Surrogate-model predictions

Pm-3m NbRh3(111) on Fm-3m Fe3Si(100) by ML-r²SCAN+rVV10 -> work of separation W_sep 4.46 J/m^2
Li (110)/MgB-terminated MgB2 (10−14) (aluminium diboride type) by ML-r²SCAN+rVV10 (remark: this method has passed no lab check, and failed one on pairs that react) -> work of separation W_sep 2.02 J/m^2
PtAl (110)/PtSn (10-10) interface by ML-r²SCAN+rVV10 -> work of separation W_sep 2.51 J/m^2
Sc (0001)/CaF2 (110) (fluorite type) by ML-r²SCAN+rVV10 (remark: this method failed a lab check: a work of adhesion's change between two substrates) -> work of separation W_sep 1.02 J/m^2
Ba (110)/NbB (111) (CrB type) by ML-r²SCAN+rVV10 (remark: this method has passed no lab check, and failed one on pairs that react) -> work of separation W_sep 1.88 J/m^2
LaMg2 (111)/Ba4Ta2O9 (0001) interface by ML-r²SCAN+rVV10 (remark: this method failed a lab check: work of separation) -> work of separation W_sep 0.99 J/m^2
Pm-3m SrTl(111) on R-3 MgTiO3(01-12) by ML-r²SCAN+rVV10 (remark: this method failed a lab check: work of separation) -> work of separation W_sep 1.07 J/m^2
Al (001)/Si3N4 (0001) (α-silicon nitride structure) by ML-r²SCAN+rVV10 (remark: this method failed its lab check) -> work of separation W_sep 2.03 J/m^2
P63/mmc Co(0001) on P63/mcm Ta5N6(0001) by ML-r²SCAN+rVV10 -> work of separation W_sep 2.97 J/m^2
TbMg (110)/SrHCl (001) interface by ML-r²SCAN+rVV10 (remark: this method failed a lab check: work of separation) -> work of separation W_sep 0.46 J/m^2
V3B2 (100)/ZnCr2O4 (100) interface by ML-r²SCAN+rVV10 (remark: this method failed a lab check: work of separation) -> work of separation W_sep 4.38 J/m^2
BaAgSb (10-10)/rhombohedral LaAlO3 (10-11) interface by ML-r²SCAN+rVV10 -> work of separation W_sep 0.74 J/m^2
ZrAl3 (101)/In (110) interface by ML-r²SCAN+rVV10 -> work of separation W_sep 1.98 J/m^2
Bi2S3 (100)/BaSiF6 (11-20) interface by ML-r²SCAN+rVV10 -> work of separation W_sep 0.22 J/m^2
Ni (111)/cubic C (111) interface by ML-r²SCAN+rVV10 (remark: this method failed a lab check: work of separation) -> work of separation W_sep 5.24 J/m^2
AlInAs2 (112) [zincblende (110)]/BaZrO3 (110) interface by ML-r²SCAN+rVV10 -> work of separation W_sep 1.41 J/m^2
V8N (100)/CuAu (101) interface by ML-r²SCAN+rVV10 -> work of separation W_sep 4.27 J/m^2
NbGe2 (0001)/FeSe2 (101) interface by ML-r²SCAN+rVV10 (remark: this method failed a lab check: work of separation) -> work of separation W_sep 1.58 J/m^2
RbO (013)/BaTiF6 (11-20) interface by ML-r²SCAN+rVV10 -> work of separation W_sep 0.29 J/m^2
Zn (0001)/Si3N4 (10−10) (α-silicon nitride structure) by ML-r²SCAN+rVV10 (remark: this method failed its lab check) -> work of separation W_sep 1.68 J/m^2
P4/nmm ZrS(001) on P21/m Ta2Se3(10-1) by ML-r²SCAN+rVV10 -> work of separation W_sep 0.48 J/m^2
YGe (001)/TiAl3 (001) interface by ML-r²SCAN+rVV10 -> work of separation W_sep 2.28 J/m^2
Fd-3m Si(110) on P-31m CaSb2O6(10-12) by ML-r²SCAN+rVV10 -> work of separation W_sep 1.82 J/m^2
MoSe2 (0001)/Xe (111) interface by ML-r²SCAN+rVV10 -> work of separation W_sep 0.16 J/m^2